Formula & Space group & Case & Theory & Swap energy ΔE_swap for two nearby atoms [eV] \\
\hline
Ni₂SrP₂ & I4/mmm & Sr–Ni antisite pair, charge: 0 & ML-r2SCAN meta-GGA & 5.45 \\
V₃HfN₄ & Pm3̄m & Hf–V antisite pair, charge: 0 & ML-r2SCAN meta-GGA & 0.00 \\
Zn₄PdSr & Cmcm & Zn–Pd antisite pair, charge: 0 & ML-r2SCAN meta-GGA & 0.28 \\
Al7GaP8 & F-43m & Ga and Al on each other's sites, charge: 0 & ML-r2SCAN+rVV10 & -0.10 \\
ZrTiO3 & Pca21 & Zr and Ti on each other's sites, charge: 0 & ML-r2SCAN+U & 0.84 \\
Ir₇Cr₃Mn₄U₂ & P2₁/m & Ir–Cr antisite pair, charge: 0 & ML-r2SCAN meta-GGA & 0.62 \\
GaInSb₂Te₄ & P4mm & Sb–Te antisite pair, charge: 0 & ML-r2SCAN+rVV10 & 0.22 \\
PdNb3 & Fm-3m & Pd and Nb on each other's sites, charge: 0 & ML-r2SCAN meta-GGA & 0.49 \\